{"formula": "Mg5Ru6As", "sg": "Immm", "xc": "ML-r²SCAN", "Drude plasma energy ħΩ_p [eV]": 4.58}
{"formula": "Cu8 Mg14 Pd5 Pt6", "sg": "Fd3̄m", "xc": "ML-r²SCAN", "Drude plasma energy ħΩ_p [eV]": 3.96}
{"formula": "Hf1 P3 Pd6 Si1", "sg": "P6̄", "xc": "ML-r²SCAN", "Drude plasma energy ħΩ_p [eV]": 2.69}
{"formula": "Cu4 Ge3 Mn1 Sr2", "sg": "P4̄m2", "xc": "ML-r²SCAN", "Drude plasma energy ħΩ_p [eV]": 3.34}
{"formula": "Ni8 Pd1 Pt3 Si4", "sg": "P4/mbm", "xc": "ML-r²SCAN", "Drude plasma energy ħΩ_p [eV]": 3.01}
{"formula": "La2Ag2Pd", "sg": "C2/m", "xc": "ML-r²SCAN", "Drude plasma energy ħΩ_p [eV]": 2.82}
{"formula": "Au1 Ni4 P3 Y2", "sg": "P4̄m2", "xc": "ML-r²SCAN", "Drude plasma energy ħΩ_p [eV]": 3.79}
{"formula": "Al5 Ga5 Li4 Rh6", "sg": "Pm3̄m", "xc": "ML-r²SCAN", "Drude plasma energy ħΩ_p [eV]": 4.71}